CaInMg2Al2 (space group P-3m1) by ML-DFT-r2SCAN → imaginary part of the dielectric constant at a wavelength of 633 nm 27
Sr₂WS₅ (space group #63) by ML-DFT-r2SCAN → bulk modulus B 38 GPa